| formula | symmetry | theory | ħω of the lowest plasmon [eV] |
|---|---|---|---|
| Fe₃Zn₁₇Sc₆Zr₂ | P3m1 | ML-r2SCAN | 14 |
| Co2LaHg | P63/mmc | ML-r2SCAN | 11 |
| TlZnLaBa | F-43m | ML-r2SCAN | 10 |
| AlPtYb | P-62m | ML-r2SCAN | 15 |
| Zn₃AlIr₂Y₃ | P-62m | ML-r2SCAN | 14 |
| ZnAg₃Mg | C2/c | ML-r2SCAN | 8 |
| Pt₅Ta₆Mg | Cmmm | ML-r2SCAN | 15 |
| Pd₂NbMg | P4/mmm | ML-r2SCAN | 11 |
| Sn₂AlMg₂ | P4/mbm | ML-r2SCAN | 13 |
| Cr2Pd2Au | I4mm | ML-r2SCAN | 11 |
| PdScSb | P6₃/mmc | ML-r2SCAN | 15 |
| rhodium disulfide | P-3m1 | ML-r²SCAN+rVV10 | 21 |
| Ga₂NiCo | Cmcm | ML-r2SCAN | 17 |
| Sr2Co2SiC | Immm | ML-r2SCAN | 13 |
| Al₉Pd₂Ba | I4₁/amd | ML-r2SCAN | 14 |
| Sn₄Fe₃V₃ | C2/m | ML-r2SCAN | 17 |